Estimates for ideal, clean interfaces

According to ML-estimated r²SCAN+rVV10, Fm-3m Co2MnGe(100) on Pa-3 PdAs2(100) has a work of separation of 3 J/m².

At the ML-estimated r²SCAN+rVV10 level, PrCd(110) [Pm-3m]/Pt(111) [Fm-3m] shows a work of separation of 4 J/m².

According to ML-estimated r²SCAN+rVV10, P63/mmc Mg(0001) on R-3m RbSmO2(10-11) (remark: this method failed a lab check: work of separation) has a work of separation of 0.3 J/m².

According to ML-estimated r²SCAN+rVV10, La(001) on a V-terminated V2AlC(0001) substrate (remark: this method has passed no lab check, and failed one on pairs that react) has a work of separation of 2.8 J/m².

According to ML-estimated r²SCAN+rVV10, TaS2(0001) [P6_3/mmc]/VB(010) [Cmcm] has a work of separation of 3 J/m².

At the ML-estimated r²SCAN+rVV10 level, Rh2P(111) [Fm-3m]/YN(100) [Fm-3m] (remark: this method failed a lab check: work of separation) shows a work of separation of 1.9 J/m².

According to ML-estimated r²SCAN+rVV10, LiZn(100) [Fd-3m]/Zn2SnO4(001) [Imma] [spinel (100)] (remark: this method failed a lab check: work of separation) has a work of separation of 2 J/m².

At the ML-estimated r²SCAN+rVV10 level, P63/mmc La(0001) on I4/mmm HfH2(101) shows a work of separation of 1.9 J/m².

At the ML-estimated r²SCAN+rVV10 level, FePt(100) [P4/mmm]/In(001) [I4/mmm] shows a work of separation of 2.9 J/m².

According to ML-estimated r²SCAN+rVV10, KBr(100) [Fm-3m]/SrCO3(101) [Pnma] has a work of separation of 0.3 J/m².

According to ML-estimated r²SCAN+rVV10, Ta5B6(111) [Cmmm]/ThP(100) [Fm-3m] has a work of separation of 2.5 J/m².

At the ML-estimated r²SCAN+rVV10 level, Fd-3m Ge(111) on P63/mmc BaAgP(0001) shows a work of separation of 0.9 J/m².

According to ML-estimated r²SCAN+rVV10, Pt(111) [Fm-3m]/Fe(100) [Im-3m] has a work of separation of 5 J/m².

According to ML-estimated r²SCAN+rVV10, Ga(010) on a Ti-terminated Ti2SnC(0001) substrate (remark: this method has passed no lab check, and failed one on pairs that react) has a work of separation of 3.6 J/m².

At the ML-estimated r²SCAN+rVV10 level, ScPt(111) [Pm-3m]/GaAs(110) [F-43m] (remark: this method failed a lab check: work of separation) shows a work of separation of 1.8 J/m².

At the ML-estimated r²SCAN+rVV10 level, Ti5Si3(10-10) [P6_3/mcm]/TiSi(110) [Pnma] shows a work of separation of 4.3 J/m².

According to ML-estimated r²SCAN+rVV10, CuZn(110) on YF3(111) (β-YF3 structure) (remark: this method failed a lab check: a work of adhesion's change between two substrates) has a work of separation of 0.5 J/m².

According to ML-estimated r²SCAN+rVV10, Y2C3(100) [I-43d]/W(110) [Im-3m] has a work of separation of 3.2 J/m².

According to ML-estimated r²SCAN+rVV10, CdF2(111) [Fm-3m]/Bi2O2S(110) [Pnnm] has a work of separation of 0.4 J/m².

According to ML-estimated r²SCAN+rVV10, NbIr3(100) [Pm-3m]/ZrB2(11-20) [P6/mmm] has a work of separation of 5.3 J/m².

According to ML-estimated r²SCAN+rVV10, Pm-3m NbRh3(100) on P63/mmc MoS2(0001) (remark: this method failed a lab check: work of separation) has a work of separation of 1.9 J/m².

According to ML-estimated r²SCAN+rVV10, Fd-3m Fe3O4(100) on Cmme Pb2OClF(111) (remark: this method failed a lab check: work of separation) has a work of separation of 0.8 J/m².

According to ML-estimated r²SCAN+rVV10, BaMoO4(001) [I4_1/a]/CaMg2Sb2(0001) [P-3m1] has a work of separation of 0.7 J/m².

According to ML-estimated r²SCAN+rVV10, HfSi2(001) [Cmcm]/Na(110) [Im-3m] has a work of separation of 1 J/m².